Note: every value here is a machine-learned estimate of the named method's result; none was calculated or measured. Some random noise has been added.

The binding energy of the complex (neutral pair from neutral constituents, energy released on pairing) for the Hf_Si-Sn_Si complex in zinc-blende SiGe (ordered alloy phase), according to ML-predicted HSE06, is about 0.6 eV.
The table lists the ML-predicted HSE06 sequential binding energy (energy with which the preformed neutral cluster holds one further neutral interstitial) for the H_i defect added to a dopant-vacancy complex of composition Bi3V in Si-I as 2.71 eV.
Based on ML-predicted HSE06, the binding energy (positive if they attract) (between neutral defects) for the Cl(Ge)–Sb(Ge) complex in α-germanium is estimated at 0.94 eV.
Note on the C–Cr complex (C_Si–Cr_i) in silicon: pairing energy (neutral pair from neutral constituents, positive if bound) with ML-predicted HSE06 is about 0.23 eV.
The ML-predicted HSE06 binding energy of the complex (positive means attraction) for neutral defects for P on Si's site next to interstitial Cr in diamond cubic Si (Fd-3m) is about 0.8 eV.
For the interstitial detachment energy (cost of moving the added interstitial far from the cluster, all species neutral) for the complex formed when the S_i defect joins a cluster of one Zn substituted next to a vacancy in diamond-cubic Ge (Fd-3m), the ML-predicted HSE06 value is about 3.95 eV.
We consider a Hf<sub>Ge</sub>-Ti<sub>i</sub> pair in diamond-cubic Ge, for which the ML-predicted HSE06 E<sub>b</sub> (energy released on pairing) for neutral defects is 1.2 eV.
The ML-predicted HSE06 value of the binding energy (positive if they attract) (between neutral defects) for Hf on Si's site next to Zr on Si's site in diamond cubic Si (Fd-3m) is 2.1 eV.
What does ML-predicted HSE06 give for the cumulative binding energy of a cluster of one S and one Ge substituted next to a vacancy in silicon-I (remark: all defects neutral)? 3.6 eV.
System: interstitial W adjacent to interstitial Cr in diamond cubic Si; functional: ML-predicted HSE06; binding energy of the complex for neutral pair from neutral constituents (positive = bound): 0.9 eV.
Checked the ML-predicted HSE06 interstitial-to-cluster binding energy for an interstitial H atom trapped by the vacancy-centred In4V cluster in diamond cubic Si (Fd3̄m) (remark: all defects neutral) and got 1.3 eV.
Going by ML-predicted HSE06, the incremental binding energy (separate cluster and interstitial minus the combined complex, all neutral) for a single H interstitial added to a vacancy decorated with two N on adjacent substitutional sites in diamond-cubic Ge should be about 2.6 eV.
